Approximate values from a learned model for known or invented materials (not first-principles results).

ML-r2SCAN+rVV10 run on BaGe2 (space group P-3m1), (0001) surface finished: E_vac − EF = 1.93 eV
ML-r2SCAN+rVV10 run on Mo3NiTe3 (10-10) (space group P6_3/m) finished: E_vac − EF = 4.48 eV